# Output of a DFT surrogate for known or invented materials (not first-principles results)

With ML-r2SCAN, we obtain for Pd3P (space group Cmcm) a C44 of 42.9 GPa.
Calculations on C10H10Br4OS (space group P-1, #2) with ML-r2SCAN+rVV10 yield a C44 of 7.5 GPa.
Calculations on Zn3Sn14P6RuO45 (space group P21/c) with ML-r2SCAN yield a C44 of 62.2 GPa.
With ML-r2SCAN, we obtain for Pd5 Te4 (space group I-42d, #122) a C44 of 18.6 GPa.
With ML-r2SCAN+rVV10, we obtain for AlP2S6 (space group R3) a C44 of 6.8 GPa.
With ML-r2SCAN+rVV10, we obtain for Ca1 Se4 Sn3 (space group Pm, #6) a C44 of 18.1 GPa.
Calculations on NdAuSe2 (space group P21/c) with ML-r2SCAN yield a C44 of 29.0 GPa.
Calculations on S1 Se2 Zr2 (space group Immm, #71) with ML-r2SCAN yield a C44 of 28.8 GPa.
Calculations on Ag2 La3 Pt7 (space group R-3m, #166) with ML-r2SCAN yield a C44 of 41.8 GPa.
With ML-r2SCAN, we obtain for YRu2In2B (space group P4/mmm) a C44 of 54.4 GPa.
With ML-r2SCAN+rVV10, we obtain for Ba4GeSbP13 (space group P21/m) a C44 of 22.1 GPa.
With ML-r2SCAN, we obtain for Ag2 Ge3 Zn3 (space group Immm, #71) a C44 of 18.7 GPa.
With ML-r2SCAN, we obtain for Au2 Ga6 I3 Mg3 Sc13 (space group Cmcm, #63) a C44 of 35.7 GPa.
Calculations on Au7 Mg7 Mo2 Sr7 W1 Zn14 (space group Pmm2, #25) with ML-r2SCAN yield a C44 of 29.4 GPa.
With ML-r2SCAN+U, we obtain for Mg2 Nb2 O8 Ti1 (space group P-1, #2) a C44 of 69.1 GPa.
Calculations on Al1 Fe2 Ga1 Ir2 Mg2 (space group P-4m2, #115) with ML-r2SCAN yield a C44 of 98.7 GPa.
Calculations on Ba1 Ga2 Pd1 Pt1 (space group P4/nmm, #129) with ML-r2SCAN yield a C44 of 30.2 GPa.
With ML-r2SCAN+rVV10, we obtain for Ge1 O3 Se1 Zr1 (space group Cmc21, #36) a C44 of 23.4 GPa.
With ML-r2SCAN, we obtain for Ag1 Mn1 Te4 V1 (space group Imma, #74) a C44 of 16.0 GPa.
With ML-r2SCAN, we obtain for Zr2Bi (space group I41/amd) a C44 of 31.5 GPa.
With ML-r2SCAN, we obtain for TiNbP2 (space group Imm2) a C44 of 118.4 GPa.
Calculations on Al1 Au1 V6 (space group Pm-3, #200) with ML-r2SCAN yield a C44 of 65.5 GPa.
Calculations on BaSr2MnO6 (space group P21/c) with ML-r2SCAN yield a C44 of 40.9 GPa.
Calculations on Hf2 O7 Pr2 (space group C2/m, #12) with ML-r2SCAN yield a C44 of 32.3 GPa.